Q: What does ML-r²SCAN+rVV10 with HSE06 band edges give for the rhombohedral CaPdF6(01-12)/monoclinic LaNbO4(010) interface?
A: The valence-band offset (CaPdF6 minus LaNbO4) is -1.9 eV.

Task: estimate the ML-r²SCAN+rVV10 with HSE06 band edges result for the cubic La2O3(110)/hexagonal InGaO3(11-20) interface.
Answer: valence-band offset (La2O3 minus InGaO3) 0.3 eV

Task: estimate the ML-r²SCAN+rVV10 with HSE06 band edges result for the orthorhombic Zn2SnO4(001) [spinel (100)]/tetragonal MgSb2O6(001) interface.
Answer: valence-band offset (Zn2SnO4 minus MgSb2O6) 0.4 eV

Q: What does ML-r²SCAN+rVV10 with HSE06 band edges give for the cubic Gd2O3(110)/tetragonal Ag2BaGeS4(100) interface (remark: 4f levels left out)?
A: The valence-band offset (Gd2O3 minus Ag2BaGeS4) is -2.1 eV.

Q: What does ML-r²SCAN+rVV10 with HSE06 band edges give for the rhombohedral Bi2Te3(0001)/tetragonal La2Pd2O5(100) interface?
A: The valence-band offset (Bi2Te3 minus La2Pd2O5) is 0.7 eV.

Q: What does ML-r²SCAN+rVV10 with HSE06 band edges give for the cubic BeS(110)/monoclinic TaON(100) interface?
A: The valence-band offset (BeS minus TaON) is 0.9 eV.

Q: What does ML-r²SCAN+rVV10 with HSE06 band edges give for the trigonal MgI2(0001)/monoclinic ScNbO4(110) interface?
A: The valence-band offset (MgI2 minus ScNbO4) is 1.3 eV.

Q: What does ML-r²SCAN+rVV10 with HSE06 band edges give for the trigonal La2O3(0001)/cubic Cu2O(110) interface, lattice match 2?
A: The valence-band offset (La2O3 minus Cu2O) is -1.9 eV.

Task: estimate the ML-r²SCAN+rVV10 with HSE06 band edges result for the cubic KZnF3(100)/tetragonal CuInS2(110) interface.
Answer: valence-band offset (KZnF3 minus CuInS2) -3.1 eV

Task: estimate the ML-r²SCAN+rVV10 with HSE06 band edges result for the cubic SrF2(111)/GaSe(0001) [P-6m2] interface.
Answer: valence-band offset (SrF2 minus GaSe) -3.9 eV

Q: What does ML-r²SCAN+rVV10 with HSE06 band edges give for the cubic LaN(100)/tetragonal Bi2O2Te(101) interface?
A: The valence-band offset (LaN minus Bi2O2Te) is -0.1 eV.

Q: What does ML-r²SCAN+rVV10 with HSE06 band edges give for F-43m BP(100) on R-3c Al2O3(01-12)?
A: The valence-band offset (BP minus Al2O3) is 4.7 eV.

Q: What does ML-r²SCAN+rVV10 with HSE06 band edges give for Fm-3m NiO(100) on I4/mmm Ca4Sb2O(001)?
A: The valence-band offset (NiO minus Ca4Sb2O) is -1.9 eV.

Task: estimate the ML-r²SCAN+rVV10 with HSE06 band edges result for the rhombohedral Al2O3(0001)/rhombohedral MgAl2Se4(0001) interface.
Answer: valence-band offset (Al2O3 minus MgAl2Se4) -1.7 eV

Q: What does ML-r²SCAN+rVV10 with HSE06 band edges give for C2/m In2Ge2O7(010) on R-3m Bi2Te2Se(0001)?
A: The valence-band offset (In2Ge2O7 minus Bi2Te2Se) is -2.1 eV.

Q: What does ML-r²SCAN+rVV10 with HSE06 band edges give for Fm-3m CsF(110) on Aem2 Bi2TeO5(100)?
A: The valence-band offset (CsF minus Bi2TeO5) is -1.7 eV.